ML estimates (not first-principles results):

Formula & Symmetry & System & Theory & Remark & Charge-state transition level (+/0) referenced to the VBM [eV] \\
\hline
Cu3As4O6F6 & Cm & F vacancy & ML-r2SCAN with HSE06 band edges & further charges may be stable & 1.92 \\
ZrSe3 & P2_1/m & As atom occupying a Se lattice site (As_Se) & ML-HSE06 & further charges may be stable & 0.14 \\
CdCu2GeSe4 & I-42m & Co atom occupying a Cd lattice site (Co_Cd) & ML-r2SCAN with HSE06 band edges & further charges may be stable & 0.08 \\
GaCd2AgSe4 & I-42m & Sb atom occupying a Se lattice site (Sb_Se) & ML-HSE06 & further charges may be stable & 0.23 \\
Cs2SeOF4 & Cmcm & Ba atom occupying a Cs lattice site (Ba_Cs) & ML-r2SCAN with HSE06 band edges & further charges may be stable & 4.43 \\
NbTaLi2O6 & R3 & H interstitial defect (H_i) & ML-HSE06 & further charges may be stable & 4.36 \\
ScN & Fm-3m & O atom occupying a N lattice site (O_N) & ML-r2SCAN with HSE06 band edges & further charges may be stable & 0.90 \\
BaTl(GaO3)F2 & P-62c & O on F's site & ML-HSE06 & further charges may be stable & 1.04 \\
Ca3Si2P4 & P2_1/c & Ho atom occupying a P lattice site (Ho_P) & ML-r2SCAN with HSE06 band edges & further charges may be stable; 4f levels left out & 1.01 \\
PbCs2Ge & I-4c2 & Cs vacancy (V_Cs) & ML-HSE06 & further charges may be stable & 0.13 \\
CaSr2Te3 & Immm & interstitial Te (Te_i) & ML-r2SCAN+rVV10 with HSE06 band edges & further charges may be stable & 0.20 \\
TlAgH12C15S5 & P2_12_12 & S-on-H antisite (S_H) & ML-DD-RSH-CAM & further charges may be stable & 1.56 \\
TaTlS3 & Pnma & Pb atom occupying a Tl lattice site (Pb_Tl) & ML-r2SCAN with HSE06 band edges & further charges may be stable & 1.07 \\
Al3GaAs4 & P-43m & Si atom occupying an Al lattice site (Si_Al) & ML-HSE06 & further charges may be stable & 1.91 \\
Al2AsP & P-4m2 & O atom occupying a P lattice site (O_P) & ML-DD-RSH-CAM & further charges may be stable & 1.53 \\
ThZnO3 & R3c & Nb atom occupying a Th lattice site (Nb_Th) & ML-DD-RSH-CAM & further charges may be stable & 4.37 \\